Estimates from a network trained on simulations for materials that may not exist (not simulated directly):

CsAgHfS3 (space group P21/m), (12-1) surface; ML-r2SCAN+rVV10; specific surface energy 0.48 J/m2
Cd2Sb2O7 (space group P21), (102) surface, from the bulk band edges; ML-HSE06; ionization energy 8.29 eV
hexagonal TiWP2 (space group P-6m2, No. 187); ML-r²SCAN; ΔEf -0.89 eV per atom
amorphous Zr44Sn23Ni18Ta15 oxide; ML-r2SCAN+rVV10 (remark: a learned potential made the glass); Young's modulus 124 GPa
La4Y3CuO16 (space group P21/c); ML-r²SCAN; effective mass of holes 3.3 m0
cubic Sc3AlO (space group Pm-3m, No. 221); ML-r²SCAN; intraband plasma frequency 3.73 eV
hexagonal ZnO (space group P63mc, No. 186), Al(Zn) center; ML-HSE06 (remark: further charges may be stable); charge-state transition level (+1/0) referenced to the VBM 2.47 eV
orthorhombic Li2S3P (space group P212121, No. 19), temperature: 300; ML-r²SCAN; r2SCAN-BTE orientationally averaged lattice thermal conductivity at 300 K in the isotopically pure limit 1.07 W m⁻¹ K⁻¹
tetragonal LiCaB9 (space group P4/mmm, No. 123), (001) slab; ML-r²SCAN; specific surface energy 2.07 J/m2
BPO4 (space group P-43m), (210) surface; ML-r²SCAN; ionization energy 8.57 eV
NbSe2(0001) [P63/mmc]/BaMg2Bi2(0001) [P-3m1] Schottky contact; ML-r2SCAN+rVV10 with HSE06 band edges (remark: this method failed a lab check); Ec − EF at the interface 0.99 eV
hexagonal WGa2 (space group P6222, No. 180), (0001) slab; ML-r2SCAN+rVV10; vacuum work function 4.46 eV